# Surrogate-model predictions for materials that may not exist

amorphous Ga17Ge8Sb8Te13Se54; an ML model of a learned potential; mass per unit volume 4.78 g/cm^3
amorphous Si0.62Ta0.38O1.968N0.148; an ML model of a learned potential; mass per unit volume 4.10 g/cm^3
amorphous Ti71Si29 oxynitride with 33% N; an ML model of a learned potential; mass per unit volume 3.93 g/cm^3
amorphous Si0.73Sc0.2Ta0.07O1.336N0.399; an ML model of a learned potential; mass per unit volume 3.12 g/cm^3
amorphous As80Y18Ta2 oxynitride with 28% N; an ML model of a learned potential; mass per unit volume 4.45 g/cm^3
amorphous Si0.44Mg0.3Ta0.26O1.377N0.302; an ML model of a learned potential; mass per unit volume 4.34 g/cm^3
amorphous B9Ge8S7Se76; an ML model of a learned potential; mass per unit volume 3.75 g/cm^3
amorphous 62GeO2·21MgO·17SrO; an ML model of a learned potential; mass per unit volume 3.72 g/cm^3
amorphous Mg87Y13 oxide; an ML model of a learned potential; mass per unit volume 3.35 g/cm^3
amorphous 93SiO2·7Y2O3; an ML model of a learned potential; mass per unit volume 2.52 g/cm^3
amorphous La0.55Si0.45O1.233N0.328; an ML model of a learned potential; mass per unit volume 4.98 g/cm^3
amorphous La46Si42Sr12 oxynitride with 25% N; an ML model of a learned potential; mass per unit volume 4.84 g/cm^3
amorphous Al13Se87; an ML model of a learned potential; mass per unit volume 3.94 g/cm^3
amorphous Ta10Ge15As24Se51; an ML model of a learned potential; mass per unit volume 4.64 g/cm^3
amorphous Ga23Ge14Se63; an ML model of a learned potential; mass per unit volume 4.40 g/cm^3
amorphous 67Al2O3·33Sc2O3; an ML model of a learned potential; mass per unit volume 3.27 g/cm^3